Estimated by a model fitted to DFT

polar orthorhombic HfO2, complex of an Ag_Hf substitution and substitutional Zr on the Hf sublattice; ML-predicted HSE06; stabilization energy of the pair in Ag_Hf(-3) + Zr_Hf(0) → Ag_Hf–Zr_Hf(-3): 0.1 eV
wurtzite GaN, zinc in place of one gallium atom next to interstitial copper; estimated HSE06; binding energy with pair and constituents neutral: 3.79 eV